Estimated by a model fitted to DFT

| compound | functional | remark | work of separation [J m-2] |
|---|---|---|---|
| cubic Fe(110) grown on orthorhombic FeAl<sub>6</sub>(001) | estimated r2SCAN+rVV10 | - | 4.1 |
| TiO<sub>2</sub>(110) (P4<sub>2</sub>/mnm) grown on orthorhombic BaZnOS(010) | estimated r2SCAN+rVV10 | - | 0.4 |
| Rh(001)/corundum-type Al<sub>2</sub>O<sub>3</sub>(11−20) | estimated r2SCAN+rVV10 | this method failed a lab check: a work of adhesion's change between two substrates | 1.6 |
| cubic LiZn(110) grown on orthorhombic MgB<sub>7</sub>(011) | estimated r2SCAN+rVV10 | this method failed a lab check: work of separation | 2.6 |
| monoclinic NbAs<sub>2</sub>(20-1) grown on tetragonal SrZnF<sub>4</sub>(101) | estimated r2SCAN+rVV10 | this method failed a lab check: work of separation | 0.9 |
| R-3m Bi3Se4(0001) on Fm-3m PbF2(111) | estimated r2SCAN+rVV10 | this method failed a lab check: work of separation | 0.3 |
| monoclinic Hf<sub>2</sub>Te(001) grown on cubic SrTiO<sub>3</sub>(110) | estimated r2SCAN+rVV10 | this method failed a lab check: work of separation | 1 |
| orthorhombic Cr<sub>3</sub>C<sub>2</sub>(001) grown on hexagonal LaSeF(10-12) | estimated r2SCAN+rVV10 | this method failed a lab check: work of separation | 1.9 |
| orthorhombic YSi(010) grown on trigonal SiO<sub>2</sub>(10-10) | estimated r2SCAN+rVV10 | this method failed a lab check: work of separation | 2.8 |
| cubic ZnSe(110) grown on orthorhombic La<sub>2</sub>TiO<sub>5</sub>(001) | estimated r2SCAN+rVV10 | - | 1.2 |
| Pnma GeSe(001) on P213 RuGe(100) | estimated r2SCAN+rVV10 | - | 1.3 |
| cubic PrHg(111) grown on cubic NdHg(111) | estimated r2SCAN+rVV10 | - | 2.4 |